1. (P,Nb)Ox-inserted amorphous SiO2/HfO2 at a cation dose of 10.9×10¹⁴ cm⁻² (50% P, 50% Nb): ML-r2SCAN (remark: a learned potential made the glass; this method failed a lab check; the HfO2 is largely crystalline) gate threshold voltage shift -0.392 V
2. P-3m1 ZrSe2(0001) on P63/mmc BaAgSb(11-20): ML-r2SCAN+rVV10 with HSE06 band edges Ev(ZrSe2) - Ev(BaAgSb) -0.85 eV
3. orthorhombic CuYS2 (Pnma), zirconium on the yttrium site (Zr_Y), in the growth that favours it most: ML-r2SCAN with HSE06 band edges (remark: further charges may be stable) defect formation energy E^f for a mid-gap Fermi level 0.51 eV
4. triclinic SnTiBa4S4O4 (P-1): ML-r2SCAN+rVV10 predicted band gap 2.79 eV
5. monoclinic Al2Au4Ba (P2/m): ML-HSE06 predicted band gap 0.00 eV
6. tetragonal Cu3Al2TaSc5Lu4 (I4mm): ML-r2SCAN predicted band gap 0.00 eV
7. hexagonal Zn3Pd2NiMg3 (P-62m): ML-r2SCAN shear modulus of elasticity 34.4 GPa
8. trigonal AlMgLiH6 (P321): ML-r2SCAN hole effective mass mp* 1.37 mₑ
9. orthorhombic BaK3Si2 (Immm): ML-r2SCAN predicted band gap 0.00 eV
10. bilayer TiTeSe: ML-r2SCAN+rVV10 (remark: this method failed a lab check) work of adhesion (Wad) 0.331 J/m²
11. Au33Ni37P30 glass: ML-r2SCAN (remark: a learned potential made the glass) formation energy per atom (E_form) -0.16 eV atom⁻¹
12. triclinic La3Se4O16F (P-1), fluorine-on-oxygen antisite defect (F_O): ML-r2SCAN with HSE06 band edges (remark: further charges may be stable) (0/-) CTL above the VBM 2.89 eV
13. CaS (P63/mmc), Li on Ca's site, in the growth that favours it most: ML-r2SCAN+rVV10 with HSE06 band edges (remark: further charges may be stable) defect formation energy E^f for a mid-gap Fermi level 0.11 eV
14. monoclinic Pb15Al2Mg3 (C2/m), (31-1) surface: ML-r2SCAN E_surf 0.34 J/m²
15. tetragonal Ga2Fe2Pa (P4/nmm), (111) surface: ML-RPBE RPBE-calculated hydrogen adsorption energy ΔE_H* -0.55 eV
16. hexagonal Mg2Y (P63/mmc): ML-r2SCAN (remark: without LO-TO splitting) highest Γ-point phonon frequency 308 1/cm
17. orthorhombic IrNbS (Pmm2), (100) surface: ML-r2SCAN E_surf 1.29 J/m²
18. Au2Ga on AlN (0001): ML-r2SCAN energy per unit interface area 1.32 J/m²
19. HfNi2Si2 on GaAs (100): ML-r2SCAN energy per unit interface area 1.07 J/m²
20. trigonal LuTbBr3 (P3112): ML-r2SCAN+rVV10 (remark: 4f levels left out) predicted band gap 0.85 eV
21. largely disordered Al3Hf on amorphous Al2O3: ML-r2SCAN (remark: a learned potential made the glass; this method failed a lab check) effective work function of the metal on the dielectric 3.63 eV
22. amorphous Fe38Al30Hf21Si11 oxide: ML-r2SCAN with HSE06's shift (remark: a learned potential made the glass; this method failed a lab check) predicted Tauc bandgap Eg 4.36 eV
23. orthorhombic Cu7Y2La18S4 (Aem2): ML-r2SCAN predicted band gap 0.00 eV
24. Mn9Co7 (Cmmm), (110) surface: ML-r2SCAN E_surf 2.45 J/m²
25. Hg0.125Mg0.875Te/CdSe0.375Te0.625 on Al0.9375Ga0.0625Sb(001): ML-HSE06 + spin-orbit coupling (remark: this method failed a lab check) Ev(Hg0.125Mg0.875Te) - Ev(CdSe0.375Te0.625) -0.28 eV
26. trigonal Sr3Al4Si8Rh18 (P-3m1): ML-PBEsol electron-phonon resistivity at 300 K 14.1 uOhm cm
27. InxGa1−xAs (x = 0.125)/In0.125Al0.4375Ga0.4375P interface grown on InP(001): ML-HSE06 + spin-orbit coupling (remark: this method failed a lab check) Ec(In0.125Al0.4375Ga0.4375P) - Ec(In0.125Ga0.875As) 0.35 eV
28. Co2Pt (Cm): ML-r2SCAN electron-phonon resistivity at 300 K 5.6 uOhm cm
29. β-(InxGa1−x)2O3 (x = 0.25)/β-Al0.75In0.5Ga0.75O3 interface grown on β-Al0.25Ga1.75O3(001): an ML model of a dielectric-dependent hybrid + spin-orbit coupling (remark: this method failed a lab check) Ec(β-Al0.75In0.5Ga0.75O3) - Ec(β-In0.5Ga1.5O3) 0.38 eV
30. Fm-3m MgS(100) on Fm-3m Cu(100), fit 2: ML-r2SCAN+rVV10 (remark: this method failed a lab check) ideal work of separation (W_sep) 1.13 J/m²
31. monoclinic FeLi4K3O8 (P21/m): ML-HSE06 predicted band gap 2.82 eV
32. HfCo6B2Te2 (R-3m): ML-r2SCAN (remark: without LO-TO splitting) highest Γ-point phonon frequency 647 1/cm